Machine-learning estimates (not simulated directly).

[ML-DFT-r2SCAN] KZr2(PO4)3 (potassium zirconium phosphate) (space group P6_3), at 300 K: k_L (no isotope scattering) = 1.08 W/m-K
[ML-r²SCAN+U] HfMnO6Sr2 (space group I4/m), at 300 K: k_L (no isotope scattering) = 4.1 W/m-K
[ML-DFT-r2SCAN] KNaPb2Mg2In2Se8 (space group C2/m), at 300 K: k_L (no isotope scattering) = 0.99 W/m-K
[ML-r²SCAN+rVV10] C4H8Br2CoO2 (space group C2/c), at 300 K: k_L (no isotope scattering) = 1.45 W/m-K
[ML-DFT-r2SCAN] Ba3MgO4Se2Zn2 (space group Pm), at 300 K: k_L (no isotope scattering) = 2.14 W/m-K
[ML-DFT-r2SCAN] ordered Ta0.5Nb0.5OI2 (space group P2_1/c), temperature: 300: average lattice thermal conductivity κ_L at 300 K without isotope scattering (Boltzmann transport equation, r2SCAN) = 5.9 W/m-K
[ML-DFT-r2SCAN] ordered Sn0.5Si0.5As (space group P3m1), at 300 K: k_L (no isotope scattering) = 17.2 W/m-K
[ML-r²SCAN+rVV10] Cs2ZnPo2 (space group Ibam), temperature: 300: average lattice thermal conductivity κ_L at 300 K without isotope scattering (Boltzmann transport equation, r2SCAN) = 0.63 W/m-K
[ML-DFT-r2SCAN] Hf3O7 (space group Immm), at 300 K: k_L (no isotope scattering) = 10.1 W/m-K
[ML-r²SCAN+rVV10] Mg3ZnInAsSe2S2 (space group Cmc21), temperature: 300: average lattice thermal conductivity κ_L at 300 K without isotope scattering (Boltzmann transport equation, r2SCAN) = 8.8 W/m-K
[ML-DFT-r2SCAN] Ag2SiTe4Zn (space group I-42m), temperature: 300: average lattice thermal conductivity κ_L at 300 K without isotope scattering (Boltzmann transport equation, r2SCAN) = 1.35 W/m-K
[ML-DFT-r2SCAN] CaMn6Cu3Ni2HgO19 (space group P-1), at 300 K: k_L (no isotope scattering) = 7.4 W/m-K